Estimates, from a fitted model

# ML-estimated stiffness coefficient C44 [GPa]; ML-estimated shear modulus μ [GPa]
CrPtRh is 151, 120
Fe0.1Ru1.9O3 is 95, 90
Eu23Ni54Sn23 is 38.2, 35
Cr0.77V0.23O2 is 99, 100
ReMn2 is 130, 110
Al0.8Co6.32N0.088W0.792 is 153, 100
YZnB is 79, 73
FPd is 28.0, 24
YAlGa2Ni2 (space group I4/mmm) is 64, 64
Hg0.68V0.32 is 38.6, 30
Dy0.92Eu0.08 is 23.3, 20
La3Hf2H3Se7 is 37.2, 36
YbP3 is 30.2, 41
MgMnZnNiGe4O12 is 60, 61
CeZn3 is 40.3, 34
KBaF3 (space group Pm-3m) is 15.1, 19
LiNiF3 is 44.7, 45
Fe0.9Ni0.1 is 110, 68
Cu4C is 45.9, 52
Cu8GeTe6 is 26.4, 22
Dy3Hf2Ir6 is 67, 66
SbO is 27.1, 25
Cs2SeBr6 is 8.7, 7.1
Zn0.7Co0.3 is 56, 51